Surrogate-model predictions

- 4H-SiC, nearest-neighbor Cl_C–Nᵢ pair: ML-estimated HSE06 hybrid DFT E_b ((Cl_C–Nᵢ) (q = +1) from Cl_C (q = +2) + Nᵢ (q = -1), > 0 is attractive) 2.05 eV
- 2H-MoS₂ (P6₃/mmc, hexagonal), nearest-neighbor F_S–Li_Mo pair: ML-estimated HSE06 hybrid DFT (remark: shallow levels aren't counted) (1-/2-) defect level above the top of the valence band 0.68 eV
- monoclinic HfO₂, nearest-neighbor Ba_Hf–K_Hf pair: surrogate HSE06 hybrid DFT (remark: shallow levels aren't counted) acceptor ionization energy (0/1-) 0.97 eV
- monoclinic ZrO2 (P21/c), In on Zr's site next to interstitial Li: ML-predicted HSE06 hybrid DFT E_b ((In_Zr–Liᵢ) (q = 0) from In_Zr (q = -1) + Liᵢ (q = +1), > 0 is attractive) 0.47 eV
- cubic diamond (C), nearest-neighbor P_C–Oᵢ pair: ML-estimated HSE06 hybrid DFT E_b ((P_C–Oᵢ) (q = -1) from P_C (q = +1) + Oᵢ (q = -2), > 0 is attractive) 3.23 eV
- rutile GeO₂, V_Ge-mediated Ca_Ge diffusion, charge state -6: estimated r2SCAN meta-GGA migration barrier 2.48 eV
- zinc-blende InP, nearest-neighbor Li_In–Sn_In pair: ML-predicted HSE06 hybrid DFT E_b ((Li_In–Sn_In) (q = 0) from Li_In (q = -1) + Sn_In (q = +1), > 0 is attractive) 0.37 eV
- wurtzite GaN (P6₃mc, hexagonal), nearest-neighbor Ca_Ga–La_Ga pair: ML-estimated HSE06 hybrid DFT E_b ((Ca_Ga–La_Ga) (q = -1) from Ca_Ga (q = -1) + La_Ga (q = 0), > 0 is attractive) -0.03 eV
- β-Si₃N₄, V_N-mediated S_N diffusion, charge state 0: ML-predicted r2SCAN meta-GGA migration barrier 5.1 eV
- Si2N2O (Cmc21), O on N's site next to Se on O's site: ML-estimated HSE06 hybrid DFT E_b ((O_N–Se_O) (q = -1) from O_N (q = -1) + Se_O (q = 0), > 0 is attractive) 0.85 eV
- zinc-blende GaP, nearest-neighbor B_Ga–V_Ga pair: estimated HSE06 hybrid DFT E_b (Fermi energy at the conduction band edge, > 0 is attractive) 0.08 eV
- rutile TiO₂, nearest-neighbor In_Ti–V_O pair: ML-predicted HSE06 hybrid DFT (remark: shallow levels aren't counted) donor ionization energy (1+/0) 0.36 eV
- hexagonal La₂O₃, nearest-neighbor Be_La–Sb_La pair: estimated HSE06 hybrid DFT E_b ((Be_La–Sb_La) (q = -4) from Be_La (q = -2) + Sb_La (q = -2), > 0 is attractive) 0.18 eV
- ordered ferroelectric HfZrO₄, Yᵢ migration, charge state +3: estimated r2SCAN meta-GGA migration barrier 2.36 eV
- corundum (Al₂O₃), nearest-neighbor C_Al–Beᵢ pair: ML-HSE06 hybrid DFT E_b ((C_Al–Beᵢ) (q = -2) from C_Al (q = -2) + Beᵢ (q = 0), > 0 is attractive) 4.83 eV
- rhombohedral YOF, Siᵢ migration, charge state -2: ML-estimated r2SCAN meta-GGA migration barrier 1.64 eV